At the ML-r2SCAN level, Mn in Ti at 500 K shows a grain boundary segregation free energy of -0.17 eV.
According to ML-r2SCAN, PdAlP2 (P-3m1) has an estimated band gap of 0.00 eV.
According to ML-r2SCAN+rVV10, the Pd(111)/MgAl2C2(0001) interface (remark: this method failed a lab check) has a work of interfacial separation of 2.54 J/m².
According to ML-r2SCAN, crystalline Nb3W on amorphous ZrO2 with 7 O/nm² between them (remark: a learned potential made the glass; this method failed a lab check) has an EWF of 4.00 eV.
According to ML-r2SCAN+rVV10 with HSE06 band edges, the Se vacancy in SrAg2GeSe4 (I-4) (Δμ at the growth limit of lowest defect ΔH_f) (remark: further charges may be stable) has a defect formation energy with E_F halfway between the VBM and CBM of 1.37 eV.
According to ML-r2SCAN with HSE06's shift, a-Si0.78Ti0.22O2 (remark: a learned potential made the glass; this method failed a lab check) has an estimated Tauc optical gap of 4.97 eV.
According to ML-r2SCAN+rVV10, the PtSi(011)/KCuO2(110) interface, fit 3 (remark: this method failed a lab check) has a work of interfacial separation of 2.04 J/m².
At the ML-r2SCAN+rVV10 with HSE06 band edges level, TiRe(110) on top of LaOS(110) (remark: this method failed a lab check) shows an electron barrier height of 1.49 eV.